Formula, Functional, Remark, Barrier height ΦBn [eV]
monolayer SnO on NiTe2, ML-r2SCAN+rVV10 with HSE06 band edges, this method failed a lab check, 2.08
monolayer TiS3 on TaC(100), ML-r2SCAN+rVV10 with HSE06 band edges, this method failed a lab check, 0.10
monolayer SnS on TaS2, ML-r2SCAN+rVV10 with HSE06 band edges, this method failed a lab check, 1.91
monolayer BiOCl on HfTe2, ML-r2SCAN+rVV10 with HSE06 band edges, this method failed a lab check, 0.19
AuIn2 (111)/1L-MoTe2 junction, ML-r2SCAN+rVV10 with HSE06 band edges, this method failed a lab check, 0.53
Pd (110)/1L-PtSe2 junction, ML-r2SCAN+rVV10 with HSE06 band edges, this method failed a lab check, 1.11
Mo (110)/1L-SnS junction, ML-r2SCAN+rVV10 with HSE06 band edges, this method failed a lab check, 0.88
1T-TaSe2/1L-WSi2N4 junction, ML-r2SCAN+rVV10 with HSE06 band edges, this method failed a lab check, 2.01
monolayer arsenene on Sn(101), ML-r2SCAN+rVV10 with HSE06 band edges, this method failed a lab check, 0.70
Sn (101)/1L-TiS3 junction, ML-r2SCAN+rVV10 with HSE06 band edges, this method failed a lab check, 0.22
Nb2CS2/1L-HfSe2 junction, ML-r2SCAN+rVV10 with HSE06 band edges, this method failed a lab check, 0.88
Ru (11-20)/1L-SnSe2 junction, ML-r2SCAN+rVV10 with HSE06 band edges, this method failed a lab check, 0.32
Zr (10-10)/1L-antimonene junction, ML-r2SCAN+rVV10 with HSE06 band edges, this method failed a lab check, 1.25
Zn (10-10)/1L-α-In2Se3 (octahedral In down) junction, ML-r2SCAN+rVV10 with HSE06 band edges, this method failed a lab check, -0.49
monolayer ZrS2 on IrO2(110), ML-r2SCAN+rVV10 with HSE06 band edges, this method failed a lab check, 0.86
Fe (110)/1L-SnS junction, ML-r2SCAN+rVV10 with HSE06 band edges, this method failed a lab check, 0.95